Output of a DFT surrogate (not first-principles results).

When Ta(110) deposited on BaO-terminated cubic perovskite-structured BaSnO₃(001) is calculated with ML-r2SCAN+rVV10 with HSE06 band edges, the electron injection barrier is -0.74 eV. When Bi(0001) deposited on Hf-terminated orthorhombic perovskite-structured SrHfO₃(101) is calculated with ML-r2SCAN+rVV10 with HSE06 band edges, the electron injection barrier is 3.20 eV. We ran ML-r2SCAN+rVV10 with HSE06 band edges on Pd(001) deposited on thortveitite-structured Y₂Si₂O₇(110) and found that its electron injection barrier is 3.06 eV. We ran ML-r2SCAN+rVV10 with HSE06 band edges on Rh(111) on MgO(001) (rock salt structure) and found that its electron injection barrier is 3.89 eV. We ran ML-r2SCAN+rVV10 with HSE06 band edges on Zr(0001) deposited on TiO₂(101) (rutile type) and found that its electron injection barrier is 0.38 eV. When Rh(001) deposited on rock salt-structured MgO(110) is calculated with ML-r2SCAN+rVV10 with HSE06 band edges, the electron injection barrier is 3.37 eV. When Os(0001) deposited on rock salt-structured LiCl(001) is calculated with ML-r2SCAN+rVV10 with HSE06 band edges, the electron injection barrier is 4.29 eV. We ran ML-r2SCAN+rVV10 with HSE06 band edges on Ag(111) deposited on monazite-structured LaPO₄(010) and found that its electron injection barrier is 3.60 eV.